Surrogate-model predictions for materials that may not exist (not first-principles results).

compound  space group  functional  result
LaAu₂Te₂Sn  P3̄m1  ML-r2SCAN  Drude plasma frequency 3.1 eV
EuZr₆WO₁₆  I4̄m2  ML-r2SCAN  Drude plasma frequency 0.6 eV
Zr6NiSb2  Cmcm  ML-r2SCAN  Drude plasma frequency 3.0 eV
Sr₁₆Ca₃Al₁₂Ir₃Pt₃  P4/nmm  ML-r2SCAN  Drude plasma frequency 1.9 eV
BaTi₂Si₂B  P1̄  ML-r2SCAN  Drude plasma frequency 2.2 eV
Y12Pd6Al  Im-3  ML-r2SCAN  Drude plasma frequency 1.6 eV
Zr₂Al₂VGa  P6₃/mmc  ML-r2SCAN  Drude plasma frequency 2.0 eV
SrPdAl₄  Cmcm  ML-r2SCAN  Drude plasma frequency 4.9 eV
MgPd₄Ag₄  I4/mmm  ML-r2SCAN  Drude plasma frequency 6.0 eV
Y₃FeGa  Cmcm  ML-r2SCAN  Drude plasma frequency 2.0 eV
Ca₂Co₃Ir₂B₄  Fmmm  ML-r2SCAN  Drude plasma frequency 2.9 eV
Zr₄Cd₃MoN₃  P4/mmm  ML-r2SCAN  Drude plasma frequency 3.7 eV
Mg₇ZnIn₁₂  P1̄  ML-r2SCAN  Drude plasma frequency 6.2 eV
LuCo₄In  F4̄3m  ML-r2SCAN  Drude plasma frequency 3.9 eV
Zr₁₈Sc₁₂Cu₇Ir₁₄  Im3̄m  ML-r2SCAN  Drude plasma frequency calculated with r2SCAN 2.2 eV
Ca₂RhNi  P4/mmm  ML-r2SCAN  Drude plasma frequency 4.6 eV
Sr₂Pd  Pnnm  ML-r2SCAN  Drude plasma frequency 2.1 eV
Ca₄Pd₅P₅  Cmcm  ML-r2SCAN  Drude plasma frequency 3.0 eV
HfFe3Mg9  C2/m  ML-r2SCAN  Drude plasma frequency 3.1 eV
CaPt₇Cu₂₄  R3̄m  ML-r2SCAN  Drude plasma frequency 4.5 eV
La2Mg15AgSn3  P-43m  ML-r2SCAN  Drude plasma frequency 2.7 eV
BaYZr₂Al₂₀Tl₃  C2  ML-r2SCAN  Drude plasma frequency 3.6 eV
YNi₃Rh₄  R3̄m  ML-r2SCAN  Drude plasma frequency 3.7 eV
NiTa₂₄S₄₉  Cm  ML-r2SCAN  Drude plasma frequency 1.2 eV
BaYb₂Se₄  Pnma  ML-r2SCAN+rVV10  Drude plasma frequency 0.7 eV
NbGa₂Fe₄Sn₃Ru  P4mm  ML-r2SCAN  Drude plasma frequency 2.3 eV
La₂AlSi₃NiPt₃  R3  ML-r2SCAN  Drude plasma frequency 3.5 eV
Sr₂ZrAlPd₃Pt  R3m  ML-r2SCAN  Drude plasma frequency 3.4 eV
Cu₂Ge  Cmcm  ML-r2SCAN  Drude plasma frequency 6.9 eV
Sr₃Sn₄Au₄  Immm  ML-r2SCAN  Drude plasma frequency 3.8 eV
Sr₂Mg₃VPd₄  Cmmm  ML-r2SCAN  Drude plasma frequency 2.5 eV
Ta₃Nb₂Ir₂Au  I4̄m2  ML-r2SCAN  Drude plasma frequency 4.1 eV